Approximate values from a learned model for possibly hypothetical materials:

With ML-r²SCAN, we obtain for LiLaCeThP4 (Cmcm) a m_h of 0.81 m_0.

With ML-r²SCAN+rVV10, we obtain for Zr2Ni2ScBi (P3m1) a shear modulus G of 58 GPa.

Calculations on an amorphous SiO2–HfO2 dielectric stack incorporating a layer of Gd–Sr–O with cation fractions of 50% Gd and 50% Sr with ML-r²SCAN (remark: a learned potential made the glass; this method failed a lab check; the HfO2 is largely crystalline) yield a ΔV_th of -0.859 V.

Calculations on ZrPSe2S2Cl (P-1) with ML-r²SCAN+rVV10 yield a m_h of 2.20 m_0.

Calculations on SrAg2O2(100) surface (I41/amd) (from the bulk band edges) with ML-HSE06 yield an ionisation energy of 4.84 eV.

Calculations on ErMoO4I (P-1) with ML-r²SCAN yield a static ε_r of 10.8.

With ML-r²SCAN, we obtain for K solute in Ru at 700 K a grain-boundary segregation free energy ΔG_seg of -1.71 eV.

With ML-HSE06, we obtain for Rb2ZrH6 (Fm-3m) a high-frequency relative permittivity of 2.92.

With ML-HSE06+SOC, we obtain for GaAs0.125Sb0.875/Al0.5Ga0.5Sb, strained to GaSb (001) (remark: this method failed a lab check) an E_v(first layer) - E_v(second layer) of 0.20 eV.

With ML-r²SCAN, we obtain for SrZnAs2O7 (P21/c) a m_h of 8.7 m_0.

Calculations on C2/c SrGa4O7(100) on Pm-3m BaSnO3(100) with ML-r²SCAN+rVV10 with HSE06 band edges yield an E_v(film) - E_v(substrate) of 0.12 eV.

With ML-r²SCAN+rVV10, we obtain for Mo(110) on ZrN(001) (rock salt structure) (remark: this method failed a lab check) an ideal work of separation of 3.23 J m-2.

Calculations on a-As11Te89 with ML-HSE06 (remark: a learned potential made the glass) yield an estimated band gap E_g excluding band-tail states of 1.12 eV.

With ML-RPBE, we obtain for Ti4MoSe4(110) surface (I4/m) a RPBE-calculated sulfur adsorption energy ΔE_S* of -0.86 eV.

Calculations on Mg2NbN3(010) surface (C2/c) (from the bulk band edges) with ML-HSE06 yield an ionisation energy of 4.88 eV.

With ML-r²SCAN, we obtain for ZnMo2O7 (P21/c) (300 K) an isotope-pure lattice thermal conductivity (LTC) of 0.88 W/(m·K).

Calculations on vacancy-mediated nickel self-diffusion in NiGe2O4 (Pbcm) (ion charge: 2, path: the easiest) with ML-r²SCAN on a learned potential's paths yield a migration energy of 1.19 eV.

Calculations on the (010) surface of AgTe5 (Cmcm) with ML-r²SCAN+rVV10 yield a surface energy σ of 0.25 J m-2.

With ML-r²SCAN, we obtain for Na3N (sodium nitride) (P63/mmc) an electron band mass of 0.191 m_0.

With ML-r²SCAN, we obtain for ordered Mg0.75Cd0.25F2 (Pm-3m) a m_h of 3.4 m_0.

With ML-r²SCAN, quasi-harmonic to first order, we obtain for Al3GaAs4O16 (Cmmm) a mean linear thermal expansion coefficient at 300 K from r2SCAN of 5.8 ppm/°C.

With ML-r²SCAN, we obtain for a-Si0.51La0.26Sc0.23Ox (remark: a learned potential made the glass) an estimated electronic gap counting tail states of 4.47 eV.

Calculations on 1L molybdenum diselenide with an amorphous TaPO4 overlayer with ML-r²SCAN with hybrid band edges (remark: a learned potential made the glass; this method failed a lab check) yield a conduction band offset (barrier for electrons) of 0.81 eV.

With ML-HSE06, we obtain for nickel on the indium site (Ni(In)) in Cu2InGaTe2Se2 (C2) (remark: further charges may be stable) a (0/−1) acceptor level above the valence band of 0.00 eV.

Calculations on P-43m Cu3VS4(110) on I-42m V3S(110) with ML-r²SCAN+rVV10 (remark: this method failed a lab check) yield an ideal work of separation of 1.82 J m-2.

Calculations on Be3Ge20As6 (Fm-3m) with ML-r²SCAN yield an estimated band gap of 0.34 eV.

Calculations on lanthanum scandate/Sr0.5Ca0.5Hf0.75Sn0.25O3, strained to PbSnO3 (001) with an ML model of a dielectric-dependent hybrid+SOC (remark: this method failed a lab check) yield an E_c(second layer) - E_c(first layer) of -0.12 eV.

With ML-r²SCAN+rVV10, we obtain for a-(SiO2)0.594(B2O3)0.212(SrO)0.194 (remark: a learned potential made the glass) a formation energy E_f of -2.90 eV/atom.

Calculations on Cu2NiAl(110) surface (P4/mmm) with ML-RPBE yield a RPBE-calculated hydrogen adsorption energy ΔE_H* of -0.30 eV.

Calculations on a-As12Sb39Te49 with ML-r²SCAN+rVV10 (remark: a learned potential made the glass) yield a formation energy E_f of 0.04 eV/atom.

Calculations on ZnNiTe3O8 (C2) with ML-HSE06 yield an estimated band gap of 4.37 eV.

With ML-r²SCAN+rVV10, we obtain for the (111) surface of Sc2Au3P4 (Cm) a workfunction of 4.76 eV.